Estimated by a model fitted to DFT

| formula | theory | remark | interfacial work of separation [J m-2] |
|---|---|---|---|
| tetragonal Nb₅Si₃(100) on a monoclinic TaON(100) substrate | surrogate r2SCAN+rVV10 | this method failed a lab check: work of separation | 2.26 |
| cubic PrN(100) on a cubic BaF₂(111) substrate | surrogate r2SCAN+rVV10 | - | 0.56 |
| monoclinic TaSe₃(001) on a half-Heusler ZrCoBi(110) substrate | surrogate r2SCAN+rVV10 | this method failed a lab check: work of separation | 1.27 |
| hexagonal Re(10-10) on a cubic Ge(100) substrate | surrogate r2SCAN+rVV10 | this method failed a lab check: work of separation | 3.14 |
| P6/mmm La10Si8O3(10-10) on P63/mmc Os(0001) | surrogate r2SCAN+rVV10 | - | 3.49 |
| P-6m2 LiPd(10-11) on Pm-3m LuPd(111) | surrogate r2SCAN+rVV10 | - | 2.5 |
| rhombohedral Ti₅Al₂C₃(0001) on a tetragonal TiGa₃(001) substrate | surrogate r2SCAN+rVV10 | - | 4.19 |
| Pm-3m KTaO3(110) on Pnma SrZrO3(001) | surrogate r2SCAN+rVV10 | - | 3 |
| Ir(001) on YF3(111) (β-YF3 structure) | surrogate r2SCAN+rVV10 | this method failed a lab check: a work of adhesion's change between two substrates | 0.66 |
| tetragonal Ti₄O₅(100) on a CrB-type TaB(010) substrate | surrogate r2SCAN+rVV10 | - | 3.62 |
| Pm-3m FeCo(110) on Ibam Ba2ZnAs2(110) | surrogate r2SCAN+rVV10 | this method failed a lab check: work of separation | 1.2 |
| tetragonal Ti₅Si₄(101) on a tetragonal Nb₄N₅(001) substrate | surrogate r2SCAN+rVV10 | - | 2.73 |
| cubic Cu₃Au(100) on a hexagonal Nb₂AlC(0001) substrate | surrogate r2SCAN+rVV10 | - | 4.62 |
| cubic Cu₃Au(110) on a tetragonal TiAl₃(112) substrate | surrogate r2SCAN+rVV10 | - | 2.92 |
| cubic KCl(110) on a cubic CdTe(100) substrate | surrogate r2SCAN+rVV10 | - | 0.41 |
| F-43m AlP(100) on F-43m CuI(100) | surrogate r2SCAN+rVV10 | - | 0.66 |
| P4/mbm Ta3B2(100) on Fm-3m BaF2(110) | surrogate r2SCAN+rVV10 | this method failed a lab check: work of separation | 1.14 |
| cubic TbHg(110) on a cubic ScPtSb(110) substrate | surrogate r2SCAN+rVV10 | this method failed a lab check: work of separation | 2.07 |
| cubic CoSi(110) on a rhombohedral KSmS₂(10-14) substrate | surrogate r2SCAN+rVV10 | this method failed a lab check: work of separation | 0.81 |
| Fm-3m Pd(100) on Cmcm FeAl6(111) | surrogate r2SCAN+rVV10 | - | 4.66 |
| Fd-3m ZrMo2(110) on Pm-3m VTc(110) | surrogate r2SCAN+rVV10 | - | 5.09 |
| cubic LaNi₂(110) on a hexagonal V₂AlC(0001) substrate | surrogate r2SCAN+rVV10 | - | 3.82 |
| orthorhombic Ag₃Sn(100) on a rhombohedral Ba₃Nb₂O₈(0001) substrate | surrogate r2SCAN+rVV10 | this method failed a lab check: work of separation | 0.49 |
| monoclinic TaSb₂(20-1) on a cubic InAs(110) substrate | surrogate r2SCAN+rVV10 | this method failed a lab check: work of separation | 0.66 |
| hexagonal Zr₅Si₃(10-10) on a cubic LaMg(110) substrate | surrogate r2SCAN+rVV10 | - | 2.49 |
| face-centered cubic Ni(111) on a cubic ZrC(100) substrate | surrogate r2SCAN+rVV10 | - | 2.87 |
| cubic InP(110) on an orthorhombic GeSe(100) substrate | surrogate r2SCAN+rVV10 | - | 0.36 |
| hexagonal TiSe(10-10) on an orthorhombic YCuS₂(101) substrate | surrogate r2SCAN+rVV10 | this method failed a lab check: work of separation | 0.49 |
| cubic Y₂O₃(110) on an orthorhombic LaGaO₃(001) substrate | surrogate r2SCAN+rVV10 | - | 1.7 |
| monoclinic NbAs₂(001) on a monoclinic V₂O₅(001) substrate | surrogate r2SCAN+rVV10 | this method failed a lab check: work of separation | 2.14 |
| C49 HfGe₂(010) on a monoclinic In₆S₇(001) substrate | surrogate r2SCAN+rVV10 | this method failed a lab check: work of separation | 1.42 |
| Pm-3m ScPd3(100) on P4/nmm BaHBr(001) | surrogate r2SCAN+rVV10 | this method failed a lab check: work of separation | 0.73 |